The numbers that follow are not calculations or measurements: all are machine-learned estimates of what the specified method would give. Some random noise has been added.

Question: For one Ni atom in an interstitial position and substitutional Ge in adjacent positions in the Si (Fd-3m) lattice, what is the pair binding energy (energy of the isolated neutral defects minus that of the neutral pair) in ML-HSE06? Answer: 0.0 eV.
For a complex of one vacancy and one Si and three B on adjoining lattice sites in Ge, the cluster binding energy (isolated neutral vacancy and dopants minus the neutral cluster) expected from ML-HSE06 is about -0.2 eV.
Checked the ML-HSE06 neutral-pair binding energy (positive when the pair is more stable than its separate neutral parts) for Br at a site normally held by Ge with the Sc-on-Ge substitution as its nearest neighbour in SiGe and got 1.1 eV.
At the ML-r2SCAN level, the relaxed film-substrate work of separation for the Rh(111)/rutile-type MgF2(101) stack with H impurities at 3.0e14 cm⁻² between the layers (remark: not checked against measurements) is about 0.23 J/m².
In the case of substitutional P on the O site with Br substituting for O as its nearest neighbour in HfZrO4 (Pc), the binding energy (neutral pair relative to its separate neutral parts, positive if bound) from ML-HSE06 is about 3.2 eV.
According to ML-r2SCAN, the segregation energy (minimum dopant energy over interface sites minus its energy within the semiconductor) for the Bi-on-Si substitution at the interface between La and Si(001) (remark: an idealized interface) equals -1.8 eV.
Note on Rh2Ge on Si(001) with Be substituting for Si at the interface (remark: an idealized interface): interface segregation energy (referenced to the dopant inside the semiconductor, negative if the best interface site attracts it) with ML-r2SCAN is -2.4 eV.
The ML-r2SCAN functional places the interface segregation energy (referenced to the dopant inside the semiconductor, negative if the best interface site attracts it) for an interface between Ir2Si and Si(111) containing interstitial Pd (remark: an idealized interface) at -1.7 eV.
The ML-r2SCAN value of the interface segregation energy (referenced to the dopant inside the semiconductor, negative if the best interface site attracts it) for an interstitial B atom at the plane of contact between YGa2 (relaxed from COD 1523117) and Si(001) (remark: an idealized interface) is -3.9 eV.
Going by ML-r2SCAN, the interfacial work of separation for the Pt(111)/A-type sesquioxide-type La2O3(0001) interface after the addition of an amount of B equivalent to 1/2 ML (remark: not checked against measurements) should be 1.56 J/m².
The ML-r2SCAN functional places the segregation energy (best interface site versus semiconductor bulk, negative values favour pile-up) for an interstitial F atom at the interface between Y5Ge3 and Si(001) (remark: an idealized interface) at -1.6 eV.
The short answer is that the ML-r2SCAN segregation energy per atom (most stable interface position minus a position inside the semiconductor) for interstitial Fe sitting between the Mo3Ge film and the Ge(001) surface (remark: an idealized interface) is -3.51 eV.
Checked the ML-r2SCAN bulk-to-interface segregation energy for the Zr_i defect at the interface of LaSn3 on Si(110) (remark: an idealized interface) and got about -2.36 eV.
In the case of CuAu(101) deposited over 8.1e14 atoms/cm² of P on rutile-type ZnF2(110) (remark: not checked against measurements), the relaxed film-substrate work of separation from ML-r2SCAN is 0.1 J/m2.
